Compound	Symmetry	Case	Functional	Remark	Result
Na30Ge10Te14S21	P21/c, #14	(10-2) slab	ML-DFT-r2SCAN	-	ionization potential (IP) 4.57 eV
Hf3ZrO8	P-42m	(111) surface, from the bulk band edges	ML-DFT-r2SCAN	-	ionization potential (IP) 7.56 eV
CaCd2Te3	Cc, #9	calcium-on-cadmium antisite, at the allowed chemical potentials that minimize its formation energy	ML-r2SCAN+rVV10 with HSE06 band edges	further charges may be stable	defect formation energy at mid-gap 0.49 eV
Tl2CaNiF6	Fm-3m, #225	-	ML-r2SCAN+U	-	effective mass of a hole (m*h) 3.9 m0
Ga14ZnSn	P4/mmm, #123	-	ML-DFT-r2SCAN	-	ΔEf 0.16 eV/atom
ZrSb12O20	I23, #197	-	ML-r2SCANh	-	estimated electronic band gap 3.41 eV
MgInAsO4	P4122	-	ML-r2SCAN+U	-	conduction-band effective mass 0.94 m0
NiAl contact on AlGaSb2(001)	-	-	ML-r2SCAN with HSE06 band edges	this method failed a lab check	Schottky barrier to the conduction band 0.43 eV
Zn3PTe2	Cmc21, #36	(100) slab	ML-r2SCAN+rVV10	-	work function φ 5.40 eV
Ba2GdWO6	Fm-3m, #225	-	ML-DFT-r2SCAN	-	Drude plasma frequency 2.27 eV
Au3As2F18	P21/c	-	ML-DFT-HSE06	-	high-frequency dielectric constant ε∞ 2.48
Sr3Co on amorphous Al2O3	-	-	ML-DFT-r2SCAN	a learned potential made the glass	work of separation with slabs frozen at the interface geometry 2.37 J/m^2
Cs2ZrBr3Cl3	C2/c, #15	-	ML-r2SCAN+rVV10	without LO-TO splitting	top zone-centre optical mode 307 cm⁻¹
Sr2AgGaO4	P4/mmm	(210) surface	ML-DFT-r2SCAN	-	γ_surf 0.93 J/m^2
La15Sn2Hg2As7Se12	P63/mmc	-	ML-r2SCAN+rVV10	-	ΔEf -1.86 eV/atom
amorphous silicon-sulfur (66 at.% Si and 34 at.% S)	-	-	ML-r2SCAN with HSE06's shift	a learned potential made the glass; this method failed a lab check	estimated Tauc gap 1.78 eV